Estimates, from a fitted model

For each compound: ML-estimated band-gap energy [eV]; ML-estimated shear modulus μ [GPa]; ML-estimated atomic volume [Å³ per atom]
Co0.9Ir0.1Sb2 = 0.19 70 20.2
GaBi0.98Sb0.02O3 = 2.9 42.7 13.74
CeIn3O6 = 2.6 59 13.56
Bi2La8S15 = 1.7 33.6 24.6
Al0.28In0.72P = 2.1 37.3 23.8
InSr2SmSe5 = 2.3 23.4 27.9
Ca2Ta0.7Nb0.3N3 = 2.4 64 14.72
ZrDyOF5 = 6.8 45.1 13.36
R-3 Sc0.2Gd0.8I3 = 2.9 8.7 41.4
SrHf0.8Zr0.2N2 = 1.7 118 14.38
In2Se2S = 1.9 14.4 27.3
Sr0.98Ca0.02Fe2Sb2 = 0.12 24.6 22.6
BaCu0.7Li0.3SbSe3 = 1.3 18.7 27.4
Pnma Ca2GeC0.05O3.95 = 5.4 44.4 14.44
Fe1.66Cs0.34MoSe2S10 = 1.3 11.0 24.2
ZnBaGeTe4 = 1.1 13.4 34.0
Ba3Mn2P4O16 = 4.0 30.5 13.90
Zr0.1Ta1.9N3.03O0.12 = 1.7 123 11.38
NdCeS3 = 1.3 35.5 23.7
Yb2CdSe3.4O0.6 = 1.7 23.3 24.2
I4/mmm Sr2HfO4 = 5.4 73 14.99
Sn2S2.94Te0.06 = 1.2 17.2 23.6
P21/c NdGeCl5O16 = 6.4 13.0 15.08
SnIn2BaSe6 = 1.8 15.8 29.2
AgInAs2O7 = 3.1 34.1 13.50
Tl0.95Ag0.05PbI3 = 2.2 7.5 40.4
Zn1.002Sb0.0112As0.0168S0.97 = 3.4 32.5 19.94
TiPrNO2 = 2.1 108 12.17
In0.49Ga0.51As0.6P0.4 = 1.3 38.2 24.0
BrO2 = 3.4 11.1 16.92
Na2GeS2Se = 2.8 12.0 24.5
DyP3Fe2O12 = 2.6 56 12.07